Compound  Symmetry  Theory  Fröhlich coupling constant α for holes
monoclinic BeTa₂Sb₂O₉  #15  ML-r2SCAN  4